compound & symmetry & method & formation energy from the elements [eV atom⁻¹] \\
\hline
Ba₆Hf₃O₁₀(O₂)₂ & C2/m, monoclinic & ML-r2SCAN+rVV10 & -3.16 \\